Crystal & Symmetry & Functional & Remark & Result \\
\hline
Pb2AgPaCl9 & Pm & ML-r2SCAN+rVV10 & - & enthalpy of formation -1.6 eV atom⁻¹ \\
a-SnTeSe (atomic ratio Sn:Te:Se = 26:20:54) & - & ML-r2SCAN+rVV10 & a learned potential made the glass & formation energy -0.2 eV atom⁻¹ \\
Ta2YInO8 & Cmmm & ML-HSE06, on the structure from r2SCAN+U & - & high-frequency dielectric constant ε∞ 4.3 \\
Ac2AgCsF8 & P2/m & ML-r2SCAN meta-GGA & - & mh* 15 m_0 \\